Formula; Symmetry; System; Theory; Remark; Result
HfPdIn; P-62m; -; ML-r2SCAN meta-GGA; -; plasma frequency 2.63 eV
monoclinic SiBiSe; P2_1, No. 4; P substituting for Se; ML-HSE06 hybrid DFT; further charges may be stable; transition level above valence band (+1/0) 0.22 eV
tetragonal CaAu6Si2(104) surface; P4/mmm, No. 123; -; ML-r2SCAN+rVV10; -; surface energy 1.07 J/m²
trigonal ZnAlPS; P3m1, No. 156; -; ML-HSE06 hybrid DFT; -; predicted band gap 3.06 eV
cubic beryllium carbide; Fm-3m, No. 225; Pd substituting for Be; ML-HSE06 hybrid DFT; further charges may be stable; transition level above valence band (0/-1) 0.93 eV
BaNb2O4; P212121; (010) surface; ML-r2SCAN meta-GGA; -; ionization energy 1.91 eV
cubic Zn3As2Se3S3(211) surface; I-43m, No. 217; -; ML-r2SCAN meta-GGA; -; ionization energy 5.77 eV
triclinic Y2Mo4O15; P-1, No. 2; -; ML-r2SCAN meta-GGA; -; shear modulus 30.2 GPa
CoFe2GeTe2; R3m; (11-20) surface; ML-r2SCAN+rVV10; -; work function 4.74 eV
ZnV2O6; C2/m; F on O's site, in the growth that favours it most; ML-r2SCAN with HSE06 band edges; further charges may be stable; formation energy with Fermi level in mid gap -0.24 eV
orthorhombic Ba2Sr4Ca3Ga6O18; Pnma, No. 62; -; ML-r2SCAN meta-GGA; -; shear modulus 50 GPa
cubic MnPd3(310) surface; Pm-3n, No. 223; -; ML-r2SCAN meta-GGA; -; work function 4.60 eV
monoclinic Sn2Bi2O6(C2O4); C2/m, No. 12; -; ML-r2SCAN+U+rVV10; -; formation energy -1.49 eV per atom
Sr2RhOsO6; C2/m; -; ML-HSE06 hybrid DFT; -; predicted band gap 1.49 eV
orthorhombic ordered LiV2Te1.5S1.5; Cmce, No. 64; -; ML-r2SCAN meta-GGA; without LO-TO splitting; highest zone-center phonon 425 cm⁻¹
a-SiO2–SrO (78 mol% SiO2, 22 mol% SrO); -; -; ML-HSE06 hybrid DFT; a learned potential made the glass; predicted gap with tail states 5.42 eV
orthorhombic HfNb2Ru5B2; Cmmm, No. 65; -; ML-r2SCAN meta-GGA; -; bulk modulus 280 GPa
monoclinic CuNbS6(13-1) surface; Cc, No. 9; -; ML-r2SCAN+rVV10; -; surface energy 0.26 J/m²
Mg2Al3MoS8; R-3m; -; ML-r2SCAN meta-GGA; -; hole mass 4.3 m_e
cubic ScMoAlGe; F-43m, No. 216; -; ML-r2SCAN, quasi-harmonic to first order; -; mean linear thermal expansion at 300 K by r2SCAN 11.9 10⁻⁶/K
Y5ZnGa11Co4; P-62m; -; ML-r2SCAN meta-GGA; -; predicted band gap 0.00 eV
tetragonal NiOsRu3; I4mm, No. 107; -; ML-r2SCAN meta-GGA; -; formation energy 0.12 eV per atom
orthorhombic Li3PSe3; Pmn2_1, No. 31; -; ML-r2SCAN meta-GGA; -; electron effective mass 0.76 electron masses
tetragonal Mg4Al4CuAg3Se12; P-4m2, No. 115; -; ML-HSE06 with spin-orbit coupling where it matters, averaged at 300 K, over all directions; -; mean hole mass in HSE06 1.47 mₑ